Estimates, from a fitted model

# ML-estimated volume per atom [Å³]
HoRu3C2 12.9
AgFeAs2O7 12.7
Na2NiO8N4 12.0
Cs3FeP2O8 17.5
Nd2SeN 21
K2PdBr2Cl2O4 22
CoTiP2 13.3
Na2Ni2Bi12O21 15.4
BaGeSb2O8 14.6
C6H4FeBr3O4S 16.2
Mg2AsO4Cl 14.0
Sn0.1Ge0.9Se 24
Sr2ScBiO6 13.8
LaTaTiBi2O9 (Pbam) 13.4
CsAuC2N2 26
PrMgPb 28
Ca2Pd(OF)2 13.3
Y8H4ClZnN2O 17.0
LuAs3O9 13.6
Rb6GaSb3 41
Nb7Se12 20
Sc2NiTe3O10 13.9
Rh1.9Mn0.1WO6 10.7
Na6GeSeS8 (I41/amd) 23